{"compound": "P3121 Se(10-10) on Fm-3m KF(100)", "method": "ML-r2SCAN+rVV10 with HSE06 band edges", "ΔE_v (Se relative to KF) [eV]": 2.84}
{"compound": "BeO(0001)A (P6_3mc)/WO2(0001) (R3m) stack", "method": "ML-r2SCAN+rVV10 with HSE06 band edges", "ΔE_v (BeO relative to WO2) [eV]": -2.07}
{"compound": "HfO2(111) (Fm-3m)/BaF2(111) (Fm-3m) stack", "method": "ML-r2SCAN+rVV10 with HSE06 band edges", "ΔE_v (HfO2 relative to BaF2) [eV]": 2.68}
{"compound": "SiC(110) (F-43m)/Ge(100) (Fd-3m) stack, lattice match 3", "method": "ML-r2SCAN+rVV10 with HSE06 band edges", "ΔE_v (SiC relative to Ge) [eV]": -1.66}
{"compound": "P63/mmc MoTe2(0001) on R-3c Ga2O3(0001)", "method": "ML-r2SCAN+rVV10 with HSE06 band edges", "ΔE_v (MoTe2 relative to Ga2O3) [eV]": 1.99}
{"compound": "CaO(100) (Fm-3m)/MoTe2(0001) (P6_3/mmc) stack", "method": "ML-r2SCAN+rVV10 with HSE06 band edges", "ΔE_v (CaO relative to MoTe2) [eV]": -0.45}
{"compound": "Bi2Se3O10(100) (C2/c)/ZrO2(101) (P4_2/nmc) stack", "method": "ML-r2SCAN+rVV10 with HSE06 band edges", "ΔE_v (Bi2Se3O10 relative to ZrO2) [eV]": -0.19}
{"compound": "ZnS(110) (F-43m)/SiO2(100) (P4_12_12) stack", "method": "ML-r2SCAN+rVV10 with HSE06 band edges", "ΔE_v (ZnS relative to SiO2) [eV]": 2.15}
{"compound": "CsAgO(100) (I4/m)/ScAl3N4(010) (Cm) [wurtzite (11-20)] stack", "method": "ML-r2SCAN+rVV10 with HSE06 band edges", "ΔE_v (CsAgO relative to ScAl3N4) [eV]": 0.44}
{"compound": "ZnGa2O4(100) (Fd-3m)/Ag2BaSnSe4(001) (I222) stack", "method": "ML-r2SCAN+rVV10 with HSE06 band edges", "ΔE_v (ZnGa2O4 relative to Ag2BaSnSe4) [eV]": -3.79}
{"compound": "Pmn21 Cu2MgSiS4(110) on P4/nmm BaHCl(001)", "method": "ML-r2SCAN+rVV10 with HSE06 band edges", "ΔE_v (Cu2MgSiS4 relative to BaHCl) [eV]": 1.07}
{"compound": "BaZrO3(110) (Pm-3m)/ThO2(111) (Fm-3m) stack, lattice match 3", "method": "ML-r2SCAN+rVV10 with HSE06 band edges", "ΔE_v (BaZrO3 relative to ThO2) [eV]": -0.18}
{"compound": "MgO(100) (Fm-3m)/ScTaO4(110) (P2/c) stack", "method": "ML-r2SCAN+rVV10 with HSE06 band edges", "ΔE_v (MgO relative to ScTaO4) [eV]": 0.65}
{"compound": "ZrS3(001) (P2_1/m)/Cs2HgO2(001) (I4/mmm) stack", "method": "ML-r2SCAN+rVV10 with HSE06 band edges", "ΔE_v (ZrS3 relative to Cs2HgO2) [eV]": -1.10}
{"compound": "YF3(010) (Pnma)/HfSe2(0001) (P-3m1) stack", "method": "ML-r2SCAN+rVV10 with HSE06 band edges", "ΔE_v (YF3 relative to HfSe2) [eV]": -4.88}
{"compound": "NaF(100) (Fm-3m)/Cu2O(111) (Pn-3m) stack", "method": "ML-r2SCAN+rVV10 with HSE06 band edges", "ΔE_v (NaF relative to Cu2O) [eV]": -4.52}
{"compound": "AlF3(10-11) (R-3c)/TiO2(100) (P4_2/mnm) stack", "method": "ML-r2SCAN+rVV10 with HSE06 band edges", "ΔE_v (AlF3 relative to TiO2) [eV]": -2.96}
{"compound": "P42/mnm SnO2(101) on I4/mcm Ba3SiO5(110)", "method": "ML-r2SCAN+rVV10 with HSE06 band edges", "ΔE_v (SnO2 relative to Ba3SiO5) [eV]": -0.98}
{"compound": "P4/mmm Ca3BN3(110) on Fm-3m NaBr(100)", "method": "ML-r2SCAN+rVV10 with HSE06 band edges", "ΔE_v (Ca3BN3 relative to NaBr) [eV]": 3.66}
{"compound": "BaS3(100) (P-42_1m)/Sr4P2O(001) (I4/mmm) stack", "method": "ML-r2SCAN+rVV10 with HSE06 band edges", "ΔE_v (BaS3 relative to Sr4P2O) [eV]": -1.08}
{"compound": "Ba2ZnSb2(010) (Ibam)/Ca3WO6(10-1) (P2_1/c) stack", "method": "ML-r2SCAN+rVV10 with HSE06 band edges", "ΔE_v (Ba2ZnSb2 relative to Ca3WO6) [eV]": 3.79}
{"compound": "BaSnF6(10-10) (R-3)/MgI2(01-11) (P-3m1) stack, lattice match 3", "method": "ML-r2SCAN+rVV10 with HSE06 band edges", "ΔE_v (BaSnF6 relative to MgI2) [eV]": -5.18}
{"compound": "KF(100) (Fm-3m)/AlNbO4(001) (C2/m) stack", "method": "ML-r2SCAN+rVV10 with HSE06 band edges", "ΔE_v (KF relative to AlNbO4) [eV]": -1.49}
{"compound": "Ba2OTe(001) (P4/nmm)/SiB3(110) (Imma) stack", "method": "ML-r2SCAN+rVV10 with HSE06 band edges", "ΔE_v (Ba2OTe relative to SiB3) [eV]": -0.63}